1. β-Al1.5In0.25Ga0.25O3/β-Al1.25In0.25Ga0.5O3 heterojunction, (001) orientation, at the in-plane lattice constant of β-Al1.25In0.25Ga0.5O3: an ML model of a dielectric-dependent hybrid + spin-orbit coupling (remark: this method failed a lab check) ΔEc (β-Al1.25In0.25Ga0.5O3 relative to β-Al1.5In0.25Ga0.25O3) -0.22 eV
2. β-Al0.75In0.5Ga0.75O3/β-AlIn0.5Ga0.5O3 on β-Al1.25In0.25Ga0.5O3(001): an ML model of a dielectric-dependent hybrid + spin-orbit coupling (remark: this method failed a lab check) ΔEc (β-AlIn0.5Ga0.5O3 relative to β-Al0.75In0.5Ga0.75O3) 0.09 eV
3. Ba0.5Pb0.5Sn0.5Ti0.5O3/LaSc0.5Lu0.5O3 heterojunction, (001) orientation, at the in-plane lattice constant of PbZr0.75Sn0.25O3: an ML model of a dielectric-dependent hybrid + spin-orbit coupling (remark: this method failed a lab check) ΔEc (LaSc0.5Lu0.5O3 relative to Ba0.5Pb0.5Sn0.5Ti0.5O3) 2.35 eV
4. PbSnO3/BaZrO3 on BaSnO3(001): an ML model of a dielectric-dependent hybrid + spin-orbit coupling (remark: this method failed a lab check) ΔEc (BaZrO3 relative to PbSnO3) 1.59 eV
5. PbHfO3/LaAl0.5Lu0.5O3 heterojunction, (001) orientation, at the in-plane lattice constant of SrZr0.25Ti0.75O3: an ML model of a dielectric-dependent hybrid + spin-orbit coupling (remark: this method failed a lab check) ΔEc (LaAl0.5Lu0.5O3 relative to PbHfO3) 2.89 eV
6. β-Al0.5In0.25Ga1.25O3/β-(Al0.75In0.25)2O3 heterojunction, (−201) orientation, at the in-plane lattice constant of β-Al0.25Ga1.75O3: an ML model of a dielectric-dependent hybrid + spin-orbit coupling (remark: this method failed a lab check) ΔEc (β-Al1.5In0.5O3 relative to β-Al0.5In0.25Ga1.25O3) 0.71 eV
7. Ba0.5Sr0.5Hf0.75Ti0.25O3/LaInO3 heterojunction, (001) orientation, at the in-plane lattice constant of La0.5Bi0.5LuO3: an ML model of a dielectric-dependent hybrid + spin-orbit coupling (remark: this method failed a lab check) ΔEc (LaInO3 relative to Ba0.5Sr0.5Hf0.75Ti0.25O3) 0.51 eV
8. SrHfO3/LaScO3 heterojunction, (001) orientation, at the in-plane lattice constant of Ba0.5Pb0.5Hf0.25Sn0.75O3: an ML model of a dielectric-dependent hybrid + spin-orbit coupling (remark: this method failed a lab check) ΔEc (LaScO3 relative to SrHfO3) 0.18 eV